# A fitted model's guesses

ML-r2SCAN meta-GGA run on LiZrTe (P1) finished: shear modulus = 30 GPa
ML-r2SCAN meta-GGA run on Ba2InNbO6 (P4/mmm) finished: shear modulus = 89 GPa
ML-r2SCAN+rVV10 run on LuInO3 (P63cm) finished: shear modulus = 68 GPa
ML-r2SCAN+rVV10 run on C12H12BF2N3O (P-1) finished: shear modulus = 6 GPa